TaSi2/β-Ga2O3(001) / ML-r²SCAN with HSE06 band edges (remark: this method failed a lab check) / n-SBH 0.37 eV